Estimates only: a machine-learned model predicted what each named method would give, and no value below is a calculation or measurement. Some random noise has been added.

For the work of adhesion (energy per area to part the interface into relaxed surfaces, leaving the impurity where the energy is lower) for the RuAl(110)/VC(001) junction incorporating Mg impurities at 1.3e15 cm⁻² (remark: this method has passed no lab check, and failed one on pairs that react), the ML-estimated r2SCAN+rVV10 value is 2.6 J m⁻².
If you need the capture energy (drop in energy on adding one neutral interstitial to the neutral cluster) for diamond cubic Si containing a single Ag interstitial attached to a vacancy decorated with one S on adjacent substitutional sites, ML-estimated DFT-HSE06 gives about 4.0 eV.
As for a Mo–Li defect pair (Mo_i–Li_i) in calcium difluoride (CaF2) (Fm-3m), the pairing energy for neutral defects (positive = bound) with ML-estimated DFT-HSE06 comes out at 0.00 eV.
Within ML-estimated DFT-r2SCAN, the interface segregation energy for the Pb/SiGe(100) heterointerface hosting a single Cr interstitial (remark: an idealized interface) comes to -0.6 eV.
